Machine-learning estimates (not simulated directly)

## RuPdS4 (C2/m, #12)
ML-r²SCAN+rVV10 results
interband ε2 (1.5 eV): 18.7